ML estimates for real and hypothetical materials:

We ran ML-r²SCAN+rVV10 on a TiAl(101) coating on Ta2Si(112) (remark: this method failed a lab check) and found that its metal–substrate work of adhesion W_a (not exceeding 2σ_metal) is 3.81 J/m^2.
When TiN(001) on Al2O3(0001) (corundum structure) is calculated with ML-r²SCAN+rVV10 (remark: this method failed a lab check), the metal–substrate work of adhesion W_a (not exceeding 2σ_metal) is 1.06 J/m^2.
We ran ML-r²SCAN+rVV10 on an Au(111) coating on CaO(001) (remark: this method failed a lab check) and found that its metal–substrate work of adhesion W_a (not exceeding 2σ_metal) is 0.82 J/m^2.
When a Co(0001) coating on Ta-ended TaB2(0001) is calculated with ML-r²SCAN+rVV10 (remark: this method failed a lab check), the metal–substrate work of adhesion W_a (not exceeding 2σ_metal) is 5.2 J/m^2.
When a Pt(001) coating on TiSi(110) is calculated with ML-r²SCAN+rVV10 (remark: this method failed a lab check), the metal–substrate work of adhesion W_a (not exceeding 2σ_metal) is 4.60 J/m^2.
We ran ML-r²SCAN+rVV10 on a Sn(100) coating on Ni2Si(101) (remark: this method failed a lab check) and found that its metal–substrate work of adhesion W_a (not exceeding 2σ_metal) is 1.16 J/m^2.
When an Ir(001) coating on Al-ended Ta2AlC(0001) is calculated with ML-r²SCAN+rVV10 (remark: this method failed a lab check), the metal–substrate work of adhesion W_a (not exceeding 2σ_metal) is 5.6 J/m^2.
When an Al(001) coating on Pt2Si(100) is calculated with ML-r²SCAN+rVV10 (remark: this method failed a lab check), the metal–substrate work of adhesion W_a (not exceeding 2σ_metal) is 2.40 J/m^2.